Estimated by a model fitted to DFT

| formula | theory | remark | work of separation [J/m²] |
|---|---|---|---|
| I4_1md NbAs(103)/Pm-3m MgPd(111) interface | ML-r²SCAN+rVV10 | - | 2.16 |
| F-43m SiC(100)/P-4m2 AlInP2(001) [zincblende (100)] interface | ML-r²SCAN+rVV10 | - | 2.22 |
| I4/mcm Ta5Ge3(101) on I41/amd SrCu2O2(100) | ML-r²SCAN+rVV10 | this method failed a lab check: work of separation | 2.17 |
| I4/mmm Sr2TiO4(001)/R-3m NaRhO2(10-14) interface | ML-r²SCAN+rVV10 | - | 1 |
| P-3m1 Ge2As2Te5(0001)/I4/mmm La2O2Te(101) interface | ML-r²SCAN+rVV10 | - | 0.43 |
| Pm-3m PrHg(111) on P63/mmc Zr(10-10) | ML-r²SCAN+rVV10 | - | 2.43 |
| Nb(110) on TaN(10−11) (ε-TaN structure) | ML-r²SCAN+rVV10 | this method has passed no lab check, and failed one on pairs that react | 4.09 |
| Pm-3m NbO(100) on P4/mcc NbTe4(100) | ML-r²SCAN+rVV10 | - | 2.21 |
| I4/mmm SrGa4(101) on Fm-3m Rh(110) | ML-r²SCAN+rVV10 | - | 3.83 |
| I4/mcm TlInSe2(100)/Immm Na2PtO2(011) interface | ML-r²SCAN+rVV10 | - | 0.37 |
| interface between Al3Sc(111) and B-terminated ReB2(0001) | ML-r²SCAN+rVV10 | this method has passed no lab check, and failed one on pairs that react | 2.51 |
| R-3m PtCoO2(0001)/C2/m Nb6C5(11-1) interface | ML-r²SCAN+rVV10 | - | 5.33 |
| P6_3/mmc Mo2GaC(0001)/Pm-3m ThRh3(100) interface | ML-r²SCAN+rVV10 | - | 5.35 |
| Pm-3m YZn(100)/Pm-3m MgPd(100) interface | ML-r²SCAN+rVV10 | - | 3.62 |
| P2_13 PdGa(100)/Fm-3m La(110) interface | ML-r²SCAN+rVV10 | - | 2.63 |
| P4_2/ncm AuI(001)/C2/m MnPS3(001) interface | ML-r²SCAN+rVV10 | - | 0.21 |
| Cmcm YGe3(010)/I4/mmm Sr2TiO4(110) interface | ML-r²SCAN+rVV10 | this method failed a lab check: work of separation | 1.37 |
| I4/mcm Nb5Si3(100) on P41212 SiO2(001) | ML-r²SCAN+rVV10 | this method failed a lab check: work of separation | 2.49 |
| F-43m GaP(110) on Fm-3m Mg2Si(110) | ML-r²SCAN+rVV10 | - | 1.18 |
| P63mc InN(11-20) on I4/mmm Ba2ZrO4(001) | ML-r²SCAN+rVV10 | - | 1.74 |
| Fm-3m ThP(100)/Fd-3m Ti2C(100) interface | ML-r²SCAN+rVV10 | - | 2.25 |
| P6_3/mmc Ta3AlC2(0001)/R-3c InF3(0001) interface | ML-r²SCAN+rVV10 | this method failed a lab check: work of separation | 2.59 |
| P6_3/mmc Nb2AlC(0001)/P6/mmm ScB2(10-11) interface | ML-r²SCAN+rVV10 | - | 4.11 |
| Pnma GeSe(100)/Fm-3m NaCl(100) interface | ML-r²SCAN+rVV10 | - | 0.24 |